Estimates from a network trained on simulations for known or invented materials (not first-principles results).

At the ML model of a learned potential level, a-AlSiON (21.7 at.% Al, 17.1 at.% Si, 50.2 at.% O and 11 at.% N) shows a mass density (ρ) of 2.73 g/cm^3.

At the ML model of a learned potential level, a-Te-Si-Se-Ge (25 at.% Si, 9 at.% Se and 7 at.% Ge, balance Te) shows a mass density (ρ) of 4.33 g/cm^3.